Approximate values: calculated results with some random noise added.

Approximate HSE06 predicts the (2+/0) level's depth below the conduction band minimum for the Si vacancy in hafnium orthosilicate (I41/amd, No. 141) (remark: v_Si(+2) can rearrange into a lower defect; the host may rearrange around v_Si(+2); v_Si(0) can rearrange into a lower defect; v_Si can rearrange into a lower defect) to be about 6.9 eV.
Approximate HSE06 predicts the (4+/3+) level's depth below the conduction band minimum for O-site C paired with Al-site Ga in α-aluminum oxide (remark: C_O–Ga_Al(+4) may not be converged) to be 6.51 eV.
If you need the (0/2-) level's depth below the conduction band minimum for Al-site Ga paired with Al-site Ga in θ-aluminum oxide (remark: some electrons of Ga_Al–Ga_Al(-2) may be the host's own; the host may rearrange around Ga_Al–Ga_Al(-2)), approximate HSE06 gives -0.04 eV.
System: O-site F paired with the O vacancy in ordered Hf0.5Zr0.5O2 (Pc, No. 7, long-range-ordered alloy); functional: approximate HSE06; (2+/+) level's depth below the conduction band minimum: about 2.2 eV.
